I41/amd ScPO4(110) on I4/mmm K2HgO2(001) / ML-r2SCAN+rVV10 with HSE06 band edges / band offset VBM(ScPO4) − VBM(K2HgO2) -4.77 eV
amorphous Sn0.67Mg0.2Al0.13O1.73 / ML-r2SCAN with HSE06's shift (remark: a learned potential made the glass; this method failed a lab check) / predicted Tauc band gap 2.70 eV
orthorhombic Sc2Ir5GaC2 (Pmmm) / ML-DFT (r2SCAN) / K_0 247 GPa
Cs3Cd2Cu12P10 (Pnnm) / ML-DFT (r2SCAN) / ħω_p 2.91 eV
RhCrSn2 (P21) / ML-DFT (r2SCAN) / K_0 102 GPa
Ca3SiO(001) [Pnma]/LiF(100) [Fm-3m] junction / ML-r2SCAN+rVV10 with HSE06 band edges / band offset VBM(Ca3SiO) − VBM(LiF) 7.04 eV
single-layer BiOI contacted by Hf(0001) / ML-r2SCAN+rVV10 / energy per unit area to separate the interface into unrelaxed slabs 1.00 J/m²
single-layer SnS2 contacted by Ni(111) / ML-r2SCAN+rVV10 / energy per unit area to separate the interface into unrelaxed slabs 2.83 J/m²
tetragonal Sr2Ag3RhSn4 (P-4m2) / ML-DFT (r2SCAN) / ħω_p 4.87 eV
amorphous Ga-Si (20 at.% Si, balance Ga) / ML-DFT (r2SCAN) (remark: a learned potential made the glass) / ΔE_form 0.14 eV/atom
interface between amorphous In0.8Dy0.2O1.5 and GaN / ML-r2SCAN with hybrid band edges (remark: a learned potential made the glass; this method failed a lab check; 4f levels left out) / electron tunneling barrier -1.27 eV
amorphous SiO2/HfO2 with a mixed-oxide dipole layer (75% Os, 25% Ca) / ML-DFT (r2SCAN) (remark: a learned potential made the glass; this method failed a lab check; the HfO2 is largely crystalline) / shift in threshold voltage -0.505 V
CoSi/amorphous SiO2 interface / ML-DFT (r2SCAN) (remark: a learned potential made the glass) / work per unit area to separate the interface without relaxation 0.31 J/m²
cubic Y2MgSe4 (Fd-3m), As_Se defect / ML-hybrid DFT (HSE06) (remark: further charges may be stable) / donor level (+/0) above E_v 0.61 eV
SrBiMnSbO6 (Pc), interstitial Mn / ML-r2SCAN with HSE06 band edges (remark: further charges may be stable) / acceptor level (0/-) above E_v 2.85 eV
TaNi3 on a Si(001) substrate, with segregated Li / ML-r2SCAN with HSE06 band edges (remark: this method failed a lab check) / Schottky barrier to the conduction band 0.47 eV
interface between amorphous Er0.5Zr0.5O1.5N0.17 and Si / ML-r2SCAN with hybrid band edges (remark: a learned potential made the glass; this method failed a lab check; 4f levels left out) / electron tunneling barrier 1.33 eV
monoclinic KCuHSi3O10 (C2/c) / ML-r2SCAN+U / formation energy -2.23 eV/atom
rhombohedral SrAgTiTaO6 (R3), (0001) surface plane / ML-DFT (r2SCAN) / ionisation energy 5.20 eV
TiAlN2(001) [P4/mmm] [rock salt (100)]/ThN(100) [Fm-3m] / ML-r2SCAN+rVV10 (remark: this method failed a lab check) / work of separation 1.87 J/m²
tetragonal AlHf2NbO8 (I-42m), (112) surface plane / ML-DFT (PBEsol) / surface energy 1.31 J/m²
monoclinic Sr2Ca3Ge4H10C6O20 (Pm), In_O defect / ML-hybrid DFT (HSE06) (remark: further charges may be stable) / donor level (+/0) above E_v 3.16 eV
amorphous B46Bi40La14 oxide / ML-r2SCAN+rVV10 (remark: a learned potential made the glass) / Young's modulus 50.4 GPa
tetragonal LiInS2 (lithium thioindate) (I4_1/amd), P_S defect / ML-hybrid DFT (HSE06) (remark: further charges may be stable) / acceptor level (0/-) above E_v 0.77 eV